Output of a DFT surrogate for possibly hypothetical materials (not first-principles results):

We ran ML-HSE06+D3 on Cs6Zn5As4S2 [Ibam] and found that its predicted band gap including spin-orbit coupling is 1.86 eV.

When Ho2HfS5 [Pnma] is calculated with ML-r2SCAN (remark: 4f levels left out), the predicted band gap including spin-orbit coupling is 1.52 eV.

When monoclinic thallium yttrium holmium sulfide Tl<sub>2</sub>YHoS<sub>4</sub> [P2/m] is calculated with ML-HSE06 (remark: 4f levels left out), the predicted band gap including spin-orbit coupling is 1.96 eV.

When monoclinic ordered Si<sub>0.4</sub>Sn<sub>0.6</sub>Se<sub>2</sub> [C2/m] is calculated with ML-HSE06, the predicted band gap including spin-orbit coupling is 1.18 eV.

When tetragonal Ca-Mg-Sn-Bi compound Ca<sub>2</sub>Mg<sub>4</sub>Sn<sub>3</sub>Bi [P-4m2] is calculated with ML-r2SCAN, the predicted band gap including spin-orbit coupling is 0.00 eV.

We ran ML-HSE06 on monoclinic potassium antimonide KSb [P2<sub>1</sub>/c] and found that its predicted band gap including spin-orbit coupling is 1.20 eV.

We ran ML-HSE06 on orthorhombic ordered Cd<sub>0.5</sub>Mg<sub>0.5</sub>Te<sub>0.5</sub>Se<sub>0.5</sub> [Cmmm] and found that its predicted band gap including spin-orbit coupling is 1.66 eV.

We ran ML-HSE06 on orthorhombic F<sub>2</sub>Hf<sub>2</sub>O<sub>6</sub>W [Cmm2] and found that its predicted band gap including spin-orbit coupling is 4.27 eV.

We ran ML-HSE06 on triclinic Cd<sub>3</sub>ErRb<sub>3</sub>Te<sub>9</sub>Yb<sub>2</sub> [P-1] (remark: 4f levels left out) and found that its predicted band gap including spin-orbit coupling is 0.85 eV.

When orthorhombic V-Cr-Pt-Ir compound VCrPtIr [Pmmm] is calculated with ML-r2SCAN, the predicted band gap including spin-orbit coupling is 0.00 eV.

When tetragonal Y-Pt-Bi compound YPtBi<sub>2</sub> [P4/nmm] is calculated with ML-r2SCAN, the predicted band gap including spin-orbit coupling is 0.00 eV.

We ran ML-r2SCAN+U on PtCuO2 [C2/m] and found that its predicted band gap including spin-orbit coupling is 0.56 eV.

We ran ML-r2SCAN on Mg2CdAg6Rh2F18 [P-1] and found that its predicted band gap including spin-orbit coupling is 1.42 eV.

We ran ML-r2SCANh on Cu4TiSe4 [P-43m] and found that its predicted band gap including spin-orbit coupling is 2.08 eV.

We ran ML-HSE06 on monoclinic aluminum iron hafnium oxide Al<sub>5</sub>FeHf<sub>3</sub>O<sub>15</sub> [C2/c] and found that its predicted band gap including spin-orbit coupling is 3.76 eV.

We ran ML-HSE06 on orthorhombic BeF<sub>2</sub>H<sub>6</sub>N<sub>2</sub> [Imma] and found that its predicted band gap including spin-orbit coupling is 7.88 eV.

When Hf4Ti3Ga [Pmmm] is calculated with ML-r2SCAN, the predicted band gap including spin-orbit coupling is 0.00 eV.

We ran ML-r2SCAN on La3FeMoO6S3 [P-1] and found that its predicted band gap including spin-orbit coupling is 0.76 eV.

We ran ML-r2SCAN on orthorhombic Hf-Cu-Au compound Hf<sub>4</sub>CuAu<sub>3</sub> [Pmm2] and found that its predicted band gap including spin-orbit coupling is 0.00 eV.

We ran ML-HSE06 on monoclinic C<sub>6</sub>H<sub>6</sub>Au<sub>2</sub>N<sub>4</sub>Sn [C2/c] and found that its predicted band gap including spin-orbit coupling is 2.54 eV.

We ran ML-HSE06 on orthorhombic ruthenium gallium telluride RuGa<sub>2</sub>Te [Immm] and found that its predicted band gap including spin-orbit coupling is 0.08 eV.

We ran ML-r2SCAN on trigonal nickel gallium oxide NiGa<sub>3</sub>O<sub>3</sub> [P321] and found that its predicted band gap including spin-orbit coupling is 0.03 eV.

When orthorhombic BGaNiO<sub>4</sub> [Cmcm] is calculated with ML-HSE06, the predicted band gap including spin-orbit coupling is 4.49 eV.

We ran ML-HSE06 on Bi15Mg32AsO72 [P3] and found that its predicted band gap including spin-orbit coupling is 2.75 eV.